# A fitted model's guesses for possibly hypothetical materials

## Cs3AsS3 (#15), temperature: 300
ML-r2SCAN+rVV10 results
average lattice thermal conductivity κL at room temperature without isotope scattering (Boltzmann transport equation, r2SCAN): 0.34 W m⁻¹ K⁻¹

## a-Ta-B-O (cation ratio Ta:B = 53:47)
ML-r2SCAN+rVV10 results
remark: a learned potential made the glass
formation energy E_f: -2.80 eV atom⁻¹

## Cu3SrO4 (C2/m)
ML-hybrid DFT (HSE06) results
predicted energy band gap: 2.91 eV

## TiAl4O8 (#12), Gd replacing Ti (Gd(Ti))
ML-r2SCAN with HSE06 band edges results
remark: further charges may be stable; 4f levels left out
(0/-1) defect level above the top of the valence band: 1.61 eV

## MgCd3S4 (P-43m), S on Cd's site
ML-r2SCAN+rVV10 with HSE06 band edges results
remark: further charges may be stable
(0/-1) defect level above the top of the valence band: 1.91 eV

## (11-20)-oriented RhSc3S6 surface (#146)
ML-DFT (r2SCAN) results
IP: 6.02 eV

## C4H13Na5O16P2 (#15)
ML-DFT (r2SCAN) results
remark: without LO-TO splitting
highest phonon wavenumber at q = 0 (without LO–TO splitting): 3583 1/cm

## a-Al31Mg18.2O23.4N27.5
ML-DFT (r2SCAN) results
remark: a learned potential made the glass
ε(0): 10.0

## stack with a mixed oxide of gadolinium (75%) and molybdenum (25%) between amorphous SiO2 and amorphous HfO2
ML-DFT (r2SCAN) results
remark: a learned potential made the glass; this method failed a lab check; the HfO2 is largely crystalline
ΔVt: -0.335 V

## (01-11)-oriented TaLa3Ca3Si2O14 surface (#150)
ML-DFT (r2SCAN) results
IP: 5.75 eV

## Ga5Ti (#65)
ML-DFT (r2SCAN) results
predicted energy band gap: 0.00 eV

## Pmc21 AlInN2(110) [wurtzite (10-10)] on P63/mmc MoTe2(0001), fit 2
ML-r2SCAN+rVV10 with HSE06 band edges results
valence band offset (AlInN2 relative to MoTe2): -0.66 eV